Crystal  Space group  Method  Remark  Slope of ln(magnetic moment) vs. ln(volume)
CrNi6Hf  No. 123  ML-r2SCAN  -  1.46
Cs2MnF6 (cesium hexafluoromanganate(IV))  No. 186  ML-r2SCAN+U  -  0.05
Se2CoRhSn4  No. 38  ML-r2SCAN  -  5.03
Mg5Al3Fe6Co6Pd6Au6  P-4m2  ML-r2SCAN  -  0.43
RuRhPt6  No. 12  ML-r2SCAN  -  6.10
BaOsC2  No. 15  ML-r2SCAN  -  2.04
CuMnIrS4  No. 74  ML-r2SCAN  -  0.75
Co6CuHg2Te19  No. 99  ML-r2SCAN  -  2.23
Li2Ga5FeCoNi7  P1  ML-r2SCAN  -  0.79
Ba2MgTi5Co6Ag24  No. 71  ML-r2SCAN  -  0.69
Ti2Co2Pt2ZnAl  No. 115  ML-r2SCAN  -  0.84
Ni2PdF6  No. 15  ML-r2SCAN  -  0.06
TiNbVGa  No. 216  ML-r2SCAN  -  1.73
Mn3SnO8  No. 186  ML-r2SCAN+U  -  0.46
Ni5(SO3)4Br2  No. 2  ML-r2SCAN+U  -  0.02
MnPm2TiO6  No. 146  ML-r2SCAN+U  4f moments left out  0.07